Estimates, from a fitted model

For each compound: ML-estimated thermal conductivity [W/(m K)]; ML-estimated formation enthalpy [eV/at.]; ML-estimated volume per atom [Å³]; ML-estimated nanoindentation hardness [GPa]; ML-estimated highest phonon frequency ω_max [cm⁻¹]
CrSnSe₃, 1.64 -0.57 23.3 2.3 288
AgNdSeO, 1.69 -2.10 19.14 2.5 410
Cs₃La₂Br₆Cl₃, 0.55 -2.37 36.8 0.63 207
MgSiN₁.₆Cl₀.₄Yb₀.₀₂O₀.₀₃, 8.8 -1.45 12.98 11 997
Cu0.45Li0.5InS0.2Te1.8, 1.51 -0.54 29.8 1.7 349
Ca9Zn4Bi9, 1.16 -0.72 29.5 1.9 207
Ta₂NiS₆, 8.4 -0.94 18.94 3.4 424
VGeAu3, 2.20 -0.07 16.41 2.5 219